Output of a DFT surrogate for real and hypothetical materials.

| compound | symmetry | case | theory | E_ads(N) from RPBE [eV] |
|---|---|---|---|---|
| Co2ScS | Cmcm | (001)-oriented surface | ML-RPBE | -0.77 |